This document contains no calculations or measurements, only machine-learned estimates of what each named method would give. Some random noise has been added.

Checked the estimated r2SCAN relaxed work of separation (impurity left on the energetically preferred surface) for CuPd(110) on fluorite-type PbF2(111) with 4.2e14 P atoms per square centimetre where the two meet (remark: not checked against measurements) and got about 0.37 J/m².
Evaluating the binding energy (neutral pair relative to its separate neutral parts, positive if bound) for a complex of a single Se vacancy and one Co atom in place of a host W atom at nearest-neighbour separation in monolayer WSe2 with estimated HSE06 gives 1.9 eV.
Turning to the Sn(100)-on-V-ended 211 MAX-type V2AlC(0001) interface carrying O at 5.2 atoms per nm² (remark: not checked against measurements), the estimated r2SCAN relaxed work of separation (cost per unit area of detaching the film, with the impurity on the more favourable face) amounts to 1.4 J/m2.
In this work, the binding energy (drop in energy from two distant neutral defects to one neutral pair) for Al at a site normally held by Ge and Li occupying one Ge site in adjacent positions in the Ge lattice at the estimated HSE06 level is about 0.6 eV.
When an interface between amorphous Y0.8Al0.2O1.5 and Si(001) containing a single Ru interstitial (remark: an idealized interface; a learned potential made the glass) is treated with estimated r2SCAN, the best-site segregation energy (interface minus semiconductor interior) is -0.2 eV.
Property: segregation energy; system: the vanadium interstitial placed at the Ni2B-on-Si(111) interface (remark: an idealized interface); estimated r2SCAN value: about -1.8 eV.
Checked the estimated HSE06 pair binding energy (neutral charge states, negative if unbound) for a complex of P occupying one O site and a single As atom replacing O at nearest-neighbour separation in In2O3 and got 0.1 eV.
Estimated r2SCAN puts the bulk-to-interface transfer energy (dopant energy at the best interface site minus that in the semiconductor) for Al substituting for Ge located at the Ge(111)/Tl boundary (remark: an idealized interface) at -0.3 eV.
The estimated r2SCAN functional places the relaxed separation work for the Pt(111)/PbF2(111) (fluorite structure) interface after the addition of 6.7 Mg atoms per square nanometre (remark: not checked against measurements) at about 1.7 J/m².
For the neutral-pair binding energy (positive when the pair is more stable than its separate neutral parts) for zinc-blende ZnS containing the Ru_i defect and the Bi-on-S substitution as nearest neighbours, the estimated HSE06 value is 3.5 eV.
The estimated r2SCAN data give the relaxed separation work for the Ag(001)-on-CoSi2(111) (fluorite structure) interface carrying S impurities at 5.1e14 cm⁻² (remark: not checked against measurements) as about 0.6 J/m2.
For an extra Li atom between lattice sites trapped by a vacancy whose nearest neighbours include one As in Ge (Fd-3m) (remark: all defects neutral), the estimated HSE06 binding energy of the added interstitial is about 1.9 eV.
The entry for SiGe, ordered as zinc blende (the real alloy is random) containing substitutional Sc on the Ge site and an extra O atom between lattice sites as nearest neighbours records the estimated HSE06 binding energy (separated minus paired, all defects neutral) as about 1.77 eV.
If you need the best-site segregation energy (interface minus semiconductor interior) for interstitial Fe at the plane of contact between Y and Si(111) (remark: an idealized interface), estimated r2SCAN gives about -2.42 eV.
The estimated HSE06 data give the defect-pair binding energy for a defect pair in silicon with the Zr interstitial next to a substitutional Re atom (remark: all defects neutral) as 2.0 eV.
